Every entry in this file is a machine-learned estimate of what the listed functional would return, not a calculated or measured result. Some random noise has been added.

The binding energy (positive if they attract) (between neutral defects) that ML-HSE06 hybrid DFT assigns to Hf_i–Ta_Ce in fluorite cerium dioxide is 1.3 eV.
In this work, the binding energy (isolated defects minus complex) for neutral defects for a pair made of an interstitial Na atom and an interstitial N atom in monoclinic hafnium(IV) oxide (P21/c) at the ML-HSE06 hybrid DFT level is about 4.1 eV.
As for the Mn-O pair (Mn_{Cu}–O_{i}) in cuprite cuprous oxide, the E_b for neutral pair from neutral constituents (positive = bound) with ML-HSE06 hybrid DFT comes out at 2.70 eV.
For a system consisting of a complex of an adsorbed Ni atom and the Re_W substitutional defect at nearest-neighbour separation in monolayer WS2, the ML-HSE06 hybrid DFT neutral-state binding energy is 1.63 eV.
Question: For Sb at the B position paired with interstitial Pt in cubic BN (boron nitride) (F-43m, No. 216), what is the pair binding energy (neutral pair from neutral constituents, isolated defects minus complex) in ML-HSE06 hybrid DFT? Answer: 2.41 eV.
The ML-HSE06 hybrid DFT number for the E_b for neutral pair from neutral constituents (energy cost of separating the pair) of a pair made of a Mn interstitial and a Sb-on-Ga substitution (Mn_i–Sb_Ga) in InGaZnO4 (No. 10, long-range-ordered alloy) is about -0.1 eV.
The table lists the ML-HSE06 hybrid DFT association energy (> 0 is attractive) for neutral pair from neutral constituents for the Co-S pair (Coᵢ–Sᵢ) in C (Fd3̄m) as about 6.0 eV.
For the binding energy (neutral pair from neutral constituents, energy cost of separating the pair) of a phosphorus dopant on a tellurium site next to a selenium dopant on a tellurium site (P_Te–Se_Te) in zinc telluride ZnTe (F-43m, no. 216), ML-HSE06 hybrid DFT yields about 0.0 eV.
ML-HSE06 hybrid DFT puts the binding energy (positive if bound) for neutral pair from neutral constituents for Au on Ga's site next to Mo on Ga's site in zinc-blende GaAs (F-43m) at 0.5 eV.
The short answer is that the ML-HSE06 hybrid DFT binding energy (positive if they attract) (between neutral defects) for a pair made of an interstitial W atom and a Se substitutional on O in corundum (Al2O3) is -0.22 eV.
The ML-HSE06 hybrid DFT result for the complex binding energy for neutral defects (> 0 is attractive) of Nb at the Ti position paired with H at the O position in rutile titania is about 1.07 eV.
